Surrogate-model predictions

Compound; Theory; Remark; Work of separation [J/m²]
P63/mmc V2GaC(10-10)/P-3m1 Ta2C(01-11) interface; surrogate r²SCAN+rVV10; -; 2.6
Cmcm HfSi2(010)/F-43m GaN(110) interface; surrogate r²SCAN+rVV10; this method failed a lab check: work of separation; 2.4
I4/mcm Ta2Si(112)/I41/amd TbPO4(110) interface; surrogate r²SCAN+rVV10; this method failed a lab check: work of separation; 1.6
Imm2 Cu2GeTe3(121) on Pmmn Cu3Sn(100); surrogate r²SCAN+rVV10; -; 1.2
P-3m1 Pr2O2S(0001)/P4/nmm AgLaOS(001) interface; surrogate r²SCAN+rVV10; -; 0.8
P63/mmc Tc(0001)/P3121 GaAsO4(0001) interface; surrogate r²SCAN+rVV10; this method failed a lab check: work of separation; 2
P-3m1 Pr2O2Se(01-11)/Pm-3m BaSnO3(100) interface; surrogate r²SCAN+rVV10; -; 1.7
MoC(10−11) (tungsten carbide type)/V(110) interface; surrogate r²SCAN+rVV10; this method has passed no lab check, and failed one on pairs that react; 5.2
Pm-3m YMg(100)/Pm-3m SrTiO3(100) interface; surrogate r²SCAN+rVV10; this method failed a lab check: work of separation; 3.8
Pm-3m MgAu(100)/Pmmn TaNi3(100) interface; surrogate r²SCAN+rVV10; -; 3
Cmcm Pd3S(111) on P4/mmm NbRu(111); surrogate r²SCAN+rVV10; -; 4.3
P21/m HfTe3(001) on I4/mcm Ta2Ni(101); surrogate r²SCAN+rVV10; -; 2.7